Estimates, from a fitted model

Columns: ML-estimated formation enthalpy [eV/atom]; ML-estimated volume per atom [Å³]
VNpO5 | -2.8 13.77
USO5 | -2.4 14.90
RhPu | -0.70 19.75
Rb2BaThPdF12 | -3.2 16.95
UK2S4 | -1.6 28.3
NpSb2 (neptunium diantimonide) | -0.66 26.8
PaPrS4 | -2.0 22.5
ThN2 (thorium dinitride) [P6/mmm, hexagonal] | -1.5 13.66
CuNp5Se8 | -1.6 24.7
U5As4 | -1.0 23.2
UBr2O2 | -2.4 23.7
Zr2ThO6 | -3.9 12.94
UPo | -0.67 30.7
Pu3Y5 | -0.10 29.8
In2Th | -0.42 27.0
Ga2UO6 | -2.7 12.71
Ir17Th2 | -0.29 15.96
Mn2UO6 | -2.6 11.76
Sc3Am2Sb5 | -1.1 27.2
PuKIn2Br6 | -1.5 34.2
ThTe2 (thorium ditelluride) | -1.4 30.8
Pu3Si4 | -0.63 20.1
ThSi5 [P6/mmm] | -0.24 18.63
BiPa | -0.49 29.2
Th2Tb2O7 | -4.1 14.60
Ba3AcH12Br7O7 | -1.7 16.88
Yb2.73Th0.27In5O12 | -2.7 13.24
ThB2 (thorium diboride) | -0.72 13.62